1. orthorhombic Sr2Nb2O7(010) grown on orthorhombic Ca3GeO(110): ML-r²SCAN+rVV10 with HSE06 band edges band offset VBM(Sr2Nb2O7) − VBM(Ca3GeO) -4.19 eV
2. Y2C2Te (#141), (110)-oriented surface: ML-RPBE RPBE ΔE_ads(*H) -0.11 eV